Neural-network predictions for materials that may not exist (not first-principles results).

Task: estimate the ML-HSE06 + spin-orbit coupling result for the AlAs/In0.25Al0.0625Ga0.6875As0.1875Sb0.8125 heterojunction grown on In0.9375Al0.0625As0.4375Sb0.5625(001) (remark: this method failed a lab check).
Answer: CBM of In0.25Al0.0625Ga0.6875As0.1875Sb0.8125 relative to AlAs -0.06 eV

Task: estimate the ML-HSE06 + spin-orbit coupling result for the In0.875Al0.125As0.8125P0.1875/GaSb heterojunction grown on InP(001) (remark: this method failed a lab check).
Answer: CBM of GaSb relative to In0.875Al0.125As0.8125P0.1875 0.78 eV

Task: estimate the ML-HSE06 + spin-orbit coupling result for the Si0.21875Ge0.75Sn0.03125/In0.375Al0.625As0.375P0.625 heterojunction grown on GaAs(001) (remark: this method failed a lab check).
Answer: CBM of In0.375Al0.625As0.375P0.625 relative to Si0.21875Ge0.75Sn0.03125 0.07 eV

Task: estimate the ML-HSE06 + spin-orbit coupling result for the Sn0.125Ge0.875/Ge0.3125Si0.6875 heterojunction grown on Ge(001) (remark: this method failed a lab check).
Answer: CBM of Si0.6875Ge0.3125 relative to Ge0.875Sn0.125 -0.45 eV